## lead fluoride (111)–ruthenium(0001) interface
ML-r2SCAN+rVV10 with HSE06 band edges results
electron barrier: 2.38 eV

## Nb(110) on Li2O(110) (antifluorite structure)
ML-r2SCAN+rVV10 with HSE06 band edges results
electron barrier: 2.59 eV

## β-silicon nitride-structured silicon nitride (0001)–lanthanum(001) interface
ML-r2SCAN+rVV10 with HSE06 band edges results
electron barrier: 3.25 eV

## α-silicon nitride-structured silicon nitride (0001)–cobalt aluminide (110) interface
ML-r2SCAN+rVV10 with HSE06 band edges results
electron barrier: 3.97 eV

## β-gallia-structured gallium oxide (100)–tantalum(110) interface
ML-r2SCAN+rVV10 with HSE06 band edges results
electron barrier: 0.18 eV

## Cu(111) on NaTaO3(120) (orthorhombic perovskite structure)
ML-r2SCAN+rVV10 with HSE06 band edges results
electron barrier: 0.17 eV

## strontium oxide (110)–copper(001) interface
ML-r2SCAN+rVV10 with HSE06 band edges results
electron barrier: 1.71 eV

## disilicon dinitride oxide (010)–zinc(0001) interface
ML-r2SCAN+rVV10 with HSE06 band edges results
electron barrier: 4.06 eV

## yttrium orthosilicate ($\bar{1}$11)–titanium nitride (001) interface
ML-r2SCAN+rVV10 with HSE06 band edges results
electron barrier: 2.01 eV

## potassium tantalate (110)–nickel monoaluminide (110) interface
ML-r2SCAN+rVV10 with HSE06 band edges results
electron barrier: -0.42 eV

## Na(110) on TiO2(101) (rutile structure)
ML-r2SCAN+rVV10 with HSE06 band edges results
electron barrier: 0.20 eV

## lead fluoride (110)–CuZn(110) interface
ML-r2SCAN+rVV10 with HSE06 band edges results
electron barrier: 2.33 eV

## vanadium pentoxide (001)–indium(101) interface
ML-r2SCAN+rVV10 with HSE06 band edges results
electron barrier: 0.47 eV

## La-terminated lanthanum oxyorthosilicate (010)–lead(001) interface
ML-r2SCAN+rVV10 with HSE06 band edges results
electron barrier: 2.48 eV

## Hf-terminated strontium hafnate (101)–rhodium(111) interface
ML-r2SCAN+rVV10 with HSE06 band edges results
electron barrier: 3.08 eV

## yttrium tantalate (010)–gold(111) interface
ML-r2SCAN+rVV10 with HSE06 band edges results
electron barrier: 1.93 eV

## Cu3Au(111) on C(111) (diamond structure)
ML-r2SCAN+rVV10 with HSE06 band edges results
electron barrier: 3.82 eV

## beryllium oxide (10$\bar{1}$0)–zinc(0001) interface
ML-r2SCAN+rVV10 with HSE06 band edges results
electron barrier: 4.86 eV

## CuPd(110) on YAlO3(001) (orthorhombic perovskite structure)
ML-r2SCAN+rVV10 with HSE06 band edges results
electron barrier: 3.94 eV

## cadmium fluoride (111)–vanadium(110) interface
ML-r2SCAN+rVV10 with HSE06 band edges results
electron barrier: 0.17 eV

## lithium oxide (111)–gold(111) interface
ML-r2SCAN+rVV10 with HSE06 band edges results
electron barrier: 5.43 eV

## zinc fluoride (100)–tin(100) interface
ML-r2SCAN+rVV10 with HSE06 band edges results
electron barrier: 0.51 eV

## Sn-terminated strontium stannate (010)–thallium(0001) interface
ML-r2SCAN+rVV10 with HSE06 band edges results
electron barrier: 0.67 eV

## diamond-structured carbon(110)–cobalt aluminide (110) interface
ML-r2SCAN+rVV10 with HSE06 band edges results
electron barrier: 4.13 eV